Surrogate-model predictions for known or invented materials (not first-principles results).

[ML-r2SCAN with HSE06 band edges] Si (space group Cmcm), Be interstitial, Δμ at the growth limit of lowest defect ΔHf (remark: further charges may be stable): defect formation energy with EF halfway between the VBM and CBM = 1.82 eV
[ML-r²SCAN] Ir₃Cd in contact with a-SiO₂ (remark: a learned potential made the glass): work per unit area to separate the interface without relaxation = 0.43 J m-2
[ML-r²SCAN] Mg8Co3IrAu20 (space group Immm): free-carrier plasma frequency = 3.86 eV
[ML-r2SCAN+rVV10 with HSE06 band edges] Pm-3m LaB₆(111) on top of P-3m1 BaMg₂As₂(0001) (remark: this method failed a lab check): n-type Schottky barrier = 0.60 eV
[ML-r²SCAN] CrSi₅ (space group P-62m): free-carrier plasma frequency = 3.47 eV
[ML-r²SCAN] Sr₂YAsO₆(1 1 1) slab (space group Fm-3m), from the bulk band edges: IP = 3.43 eV
[ML-r²SCAN] HgPd₂Te₃ (space group P-3m1): predicted bandgap energy = 0.00 eV
[ML-r²SCAN] Ac₆BO₆N₃ (space group Cmcm), neutral vacancy on the O sublattice, at the O-rich extreme: E_f = 6.01 eV
[ML-r2SCAN+D3] glassy Se₀.₄₄S₀.₂₂Sb₀.₂₁Ge₀.₁₃ (remark: a learned potential made the glass): predicted E_gap (excl. tail states) = 1.79 eV
[ML-r²SCAN] Na3MnCr2S6 (space group C2/m): predicted bandgap energy = 0.00 eV
[ML-r2SCAN+rVV10] MnPt₅Sb(1 1 0) slab (space group P4/mmm): surface energy per unit area = 1.93 J m-2
[ML-r2SCAN+rVV10 with HSE06 band edges] Pbcn MgNb₂O₆(100)/P-4m2 AlInAs₂(100) [zincblende (110)] heterojunction: valence band offset of MgNb₂O₆ with respect to AlInAs₂ = -3.08 eV